Predictions of a model fitted to DFT for real and hypothetical materials (not calculations)

Pd(111) on Li-ended LiAlO2(101) (γ-LiAlO2 structure) | ML-r2SCAN+rVV10 with HSE06 band edges | Schottky barrier Φ$_{n}$ 3.38 eV
Pd(001) on Li2O(111) (antifluorite structure) | ML-r2SCAN+rVV10 with HSE06 band edges | Schottky barrier Φ$_{n}$ 4.75 eV
Ir(111) on BaWO4(101) (scheelite structure) | ML-r2SCAN+rVV10 with HSE06 band edges | Schottky barrier Φ$_{n}$ 3.18 eV
Ru(0001)–orthorhombic perovskite-type LaScO$_{3}$(001) interface | ML-r2SCAN+rVV10 with HSE06 band edges | Schottky barrier Φ$_{n}$ 2.38 eV